{"compound": "Si₂TeS₂", "space_group": "Cc, no. 9", "method": "ML-r²SCAN+rVV10", "CBM effective mass [m_0]": 1.11}
{"compound": "Sr₂CoTaO₆", "space_group": "Fm3̄m, no. 225", "system": "chlorine substituting for oxygen (Cl_O)", "method": "ML-DD-RSH-CAM", "remark": "further charges may be stable", "(0/-1) charge transition level above the VBM [eV]": 4.13}
{"compound": "MnSnGeO₆", "space_group": "P4₂nm, no. 102", "method": "ML-r²SCANh", "remark": "without LO-TO splitting", "highest optical phonon frequency at Γ [cm⁻¹]": 822}
{"compound": "amorphous SiO2/HfO2 with an oxide layer of 50% Ba and 50% Li", "method": "ML-r2SCAN", "remark": "a learned potential made the glass; this method failed a lab check; the HfO2 is largely crystalline", "ΔVt [V]": -1.199}
{"compound": "SrZn₂O₃", "space_group": "Immm, no. 71", "method": "ML-r2SCAN", "isotopically pure average lattice thermal conductivity at room temperature (r2SCAN, BTE) [W m-1 K-1]": 4.5}
{"compound": "W₂MoSe₃S₃", "space_group": "Cmc2₁, no. 36", "method": "ML-r²SCAN+rVV10", "isotopically pure average lattice thermal conductivity at room temperature (r2SCAN, BTE) [W m-1 K-1]": 53}
{"compound": "rhombohedral double perovskite Ba₂BiSbO₆ (011̄2) covered by tetragonal PrOI (001), coincidence cell 3", "method": "ML-r²SCAN+rVV10 with HSE06 band edges", "remark": "4f levels left out", "valence band offset of the film with respect to the substrate [eV]": -2.68}
{"compound": "ZrFe₄As", "space_group": "F4̄3m, no. 216", "method": "ML-r2SCAN", "predicted energy gap [eV]": 0.00}